Predictions of a model fitted to DFT for possibly hypothetical materials (not calculations):

| Formula | Space group | Method | Estimated band gap [eV] |
|---|---|---|---|
| Ba₅Sb₄Se₅ | No. 189 | ML-G0W0 with spin-orbit coupling | 1.08 |
| CuSO4 | C2/c | ML-HSE | 3.78 |
| NiMoF₆ | No. 148 | ML-HSE | 2.23 |
| CaSnTe₂ | No. 6 | ML-HSE | 0.81 |